Estimated by a model fitted to DFT

According to ML-predicted r2SCAN+rVV10, Mg(0001)/K2Te(111) (remark: this method failed a lab check: work of separation) has a work of separation of 0.2 J/m^2. According to ML-predicted r2SCAN+rVV10, LuMg(111)/PaN(111) has a work of separation of 2.4 J/m^2. At the ML-predicted r2SCAN+rVV10 level, YZn(100)/tetragonal HfO2(100) (remark: this method failed a lab check: work of separation) shows a work of separation of 2.3 J/m^2. According to ML-predicted r2SCAN+rVV10, HfRu(100)/ThN(111) has a work of separation of 5 J/m^2. At the ML-predicted r2SCAN+rVV10 level, Lu(10-10)/hexagonal CdSe(10-10) (remark: this method failed a lab check: work of separation) shows a work of separation of 2.1 J/m^2. At the ML-predicted r2SCAN+rVV10 level, P42/mnm MgH2(100) on R3c ZnSnO3(11-20) shows a work of separation of 2.5 J/m^2. According to ML-predicted r2SCAN+rVV10, Fddd Ag2SeO4(001) on P3121 Se(10-10) has a work of separation of 0.4 J/m^2. According to ML-predicted r2SCAN+rVV10, Sb2Te(0001)/Nb5Te4(100) has a work of separation of 0.2 J/m^2. According to ML-predicted r2SCAN+rVV10, Sn(100)/CoAl2O4(110) (remark: this method failed a lab check: work of separation) has a work of separation of 0.9 J/m^2. According to ML-predicted r2SCAN+rVV10, Ni3Si(100)/SiTe2(10-10) has a work of separation of 2.7 J/m^2. At the ML-predicted r2SCAN+rVV10 level, Cmcm ZrSi(111) on F-43m ZnS(100) (remark: this method failed a lab check: work of separation) shows a work of separation of 1 J/m^2. According to ML-predicted r2SCAN+rVV10, Im-3m Ta(110) on P6/mmm NbB2(0001) has a work of separation of 6.5 J/m^2. At the ML-predicted r2SCAN+rVV10 level, IrAs3(110)/cubic CuI(110) shows a work of separation of 0.9 J/m^2. At the ML-predicted r2SCAN+rVV10 level, DyH2(111)/LaGa2(0001) shows a work of separation of 1.8 J/m^2. According to ML-predicted r2SCAN+rVV10, Co2B(101)/VN(100) has a work of separation of 2.7 J/m^2. At the ML-predicted r2SCAN+rVV10 level, P41212 SiO2(001) on Immm K2PtS2(001) shows a work of separation of 0.5 J/m^2. According to ML-predicted r2SCAN+rVV10, P63/mmc Be(0001) on I4/mmm VNi3(112) has a work of separation of 4.6 J/m^2. According to ML-predicted r2SCAN+rVV10, the interface between Be(0001) and antifluorite-structured Na2O(111) (remark: this method failed a lab check: a work of adhesion's change between two substrates) has a work of separation of 0.6 J/m^2. According to ML-predicted r2SCAN+rVV10, P4/mmm FePd(101) on P-1 CaGe2O5(100) (remark: this method failed a lab check: work of separation) has a work of separation of 1 J/m^2. At the ML-predicted r2SCAN+rVV10 level, GdScO3(100)/rhombohedral LaAlO3(11-20) shows a work of separation of 3.5 J/m^2. According to ML-predicted r2SCAN+rVV10, W2C(010)/Ge2As2Te5(0001) (remark: this method failed a lab check: work of separation) has a work of separation of 2 J/m^2. At the ML-predicted r2SCAN+rVV10 level, P42/mnm GeO2(110) on P42/mnm TiO2(100) shows a work of separation of 0.5 J/m^2. At the ML-predicted r2SCAN+rVV10 level, PaAs2(001)/Ir(110) shows a work of separation of 3.8 J/m^2. At the ML-predicted r2SCAN+rVV10 level, YNi2(100)/Nb3Au(100) shows a work of separation of 4.2 J/m^2.